Within ML-r2SCAN+rVV10, Bi3InSe6 (Cmc21) (at 300 K) is found to have an isotope-pure lattice thermal conductivity (LTC) of 0.52 W/(m·K).

KAsO<sub>3</sub> (No. 148) was studied in ML-r2SCAN+rVV10, where its Tr(κ<sub>L</sub>)/3 of the isotopically pure material at 300 K (BTE, r2SCAN functional) equals 8.6 W/(m·K).

Within ML-r2SCAN, SiN<sub>2</sub>O<sub>7</sub> (No. 7) (calculated at 300 K) is found to have an isotope-pure lattice thermal conductivity (LTC) of 1.85 W/(m·K).

ZnInSbTe (Pmn21) (temperature: 300) was studied in ML-r2SCAN+rVV10, where its Tr(κ<sub>L</sub>)/3 of the isotopically pure material at 300 K (BTE, r2SCAN functional) equals 8.5 W/(m·K).